| formula | space group | case | functional | remark | result |
|---|---|---|---|---|---|
| melt-quenched amorphous InYOxNy (In:Y = 66:34, O:N = 95:5) | - | - | ML-r2SCAN | a learned potential made the glass | static dielectric constant 17.5 |
| Nb2AsS10 | P2_12_12, No. 18 | - | ML-r2SCAN+D4 | - | E_f -0.57 eV/atom |
| Cu(001) on TiC(110) (rock salt structure) | - | - | ML-r2SCAN+rVV10 | this method failed a lab check | ideal work of separation 3.63 J/m^2 |
| LuHfC2 | Fd-3m, No. 227 | neutral carbon vacancy (V_C), C-rich | ML-r2SCAN | - | energy of formation -0.21 eV |
| ordered Ca3In0.5Al0.5 | C222, No. 21 | (001) face | ML-r2SCAN | - | vacuum work function 2.93 eV |
| a-SiO2/(Ce,Na)Ox/a-HfO2 (Ce:Na = 50:50 in the interlayer) | - | - | ML-r2SCAN | a learned potential made the glass; this method failed a lab check; the HfO2 is largely crystalline | shift in threshold voltage -0.973 V |
| BaSbO2I | Cmcm, No. 63 | - | ML-r2SCAN+rVV10 | - | estimated energy gap 3.10 eV |
| CuAu4ZnAl2 | R-3m, No. 166 | neutral gold vacancy (V_Au), Au-rich | ML-r2SCAN | - | energy of formation 0.33 eV |
| amorphous Al2O3-Ta2O5-SiO2 (molar ratio 42.7:39.1:18.2) | - | - | ML-HSE06 | a learned potential made the glass | estimated gap with tail states 4.89 eV |
| La5Rh3 | P4/ncc, No. 130 | - | ML-r2SCAN | - | E_f -0.65 eV/atom |
| amorphous N39Cu31Ta30 | - | - | ML-r2SCAN | a learned potential made the glass | formation energy E_f -0.48 eV/atom |
| K2W3O8(TeO3)2 | P2_1/m, No. 11 | - | ML-r2SCAN | - | electron effective mass 4.3 mₑ |